Learned estimates of DFT results for real and hypothetical materials (not first-principles results).

crystal & symmetry & method & formation energy [eV/atom] \\
\hline
Tl16Hg7RuTe16 & P1 & ML-r²SCAN & -0.23 \\